BaY2Se4 (I-42d) | ML-r²SCAN+rVV10 (remark: without LO-TO splitting) | top optical phonon 195 cm-1
NH4NaPO3F (P2_1/c, no. 14) | ML-r²SCAN+rVV10 (remark: without LO-TO splitting) | top optical phonon 3468 cm-1
Na2SnF6 (P42/mnm) | ML-r²SCAN0 (remark: without LO-TO splitting) | top optical phonon 614 cm-1
CrHfNbO6 (P4_2nm, no. 102) | ML-r²SCAN+U (remark: without LO-TO splitting) | top optical phonon 826 cm-1